Output of a DFT surrogate:

| Crystal | Symmetry | System | Functional | Remark | Result |
|---|---|---|---|---|---|
| Ca3WO6 (tricalcium tungstate) | No. 148 | Zr atom occupying a Ca lattice site (Zr_Ca) | ML-HSE06 | further charges may be stable | (0/+1) thermodynamic transition level above the valence band edge 4.2 eV |
| ordered CdTe0.2S0.8 | No. 119 | Sm atom occupying a Cd lattice site (Sm_Cd) | ML-r2SCAN+rVV10 with HSE06 band edges | further charges may be stable; 4f levels left out | (0/+1) thermodynamic transition level above the valence band edge 1.3 eV |
| CsPaO3 | No. 121 | - | ML-G0W0 with spin-orbit coupling | - | estimated band gap Eg 5.4 eV |
| Bi2CoTcO6 | No. 15 | - | ML-HSE06 | - | estimated band gap Eg 2.1 eV |
| Fm-3m PbSe(100) on P-3m1 CaMg2Sb2(0001) | - | - | ML-r2SCAN+rVV10 | this method failed a lab check | work of separation per unit area 0.7 J/m² |
| amorphous Hf0.86Sr0.14O1.24N0.41 | - | - | ML-r2SCAN+rVV10 | a learned potential made the glass | density ρ 9.0 g/cm³ |
| Sr4Au7 | No. 166 | - | ML-r2SCAN | - | intraband plasma frequency 3.8 eV |
| NaTmW2O8(010) surface | No. 13 | - | an ML model of the study of adsorption in HSE06 (starting from r2SCAN's structures) | - | HSE06 adsorption energy of H 0.9 eV |
| KNbO3–CaZrO3 heterointerface grown on NaSbO3(001) | - | - | an ML model of a dielectric-dependent hybrid + SOC | this method failed a lab check | conduction band discontinuity ΔEc (positive if higher in CaZrO3) 2.9 eV |
| P2TeO7 | No. 2 | - | ML-r2SCAN | - | bulk modulus B 31 GPa |
| cubic CoO(100) contacted by rhombohedral NiS(11-20) | - | - | ML-r2SCAN+rVV10 with HSE06 band edges | this method failed a lab check | ΦBn 2.5 eV |
| amorphous Te36Fe26Si23Li15 | - | - | ML-r2SCAN+rVV10 | a learned potential made the glass | modulus of elasticity in tension 40 GPa |
| SrCo2(SbO4)2 | R3m | - | ML-r2SCAN+U | - | ΔEf -1.8 eV atom⁻¹ |
| Cu(111) on VB(111) (CrB structure) | - | - | ML-r2SCAN+rVV10 | this method failed a lab check | interface separation energy 3.8 J/m² |
| K6MnPoC2SeO14 | No. 5 | - | ML-r2SCAN+U | - | electron effective mass 1.2 mₑ |
| Ru | P63/mmc | dilute Rh solute | ML-r2SCAN | - | enthalpy of solution from the pure element 0.0 eV |